Estimates from a network trained on simulations for real and hypothetical materials (not first-principles results)

[ML-r2SCAN+rVV10] C₁₅H₂₁N₂P [P321]: bulk modulus = 10.1 GPa
[ML-r²SCAN] ScMoN2 [Pnma]: bulk modulus = 269 GPa
[ML-r²SCAN] Au₂Os₂Th₅ [Amm2]: bulk modulus = 95 GPa
[ML-r²SCAN] AlV₂Nb [Cmmm]: bulk modulus = 136 GPa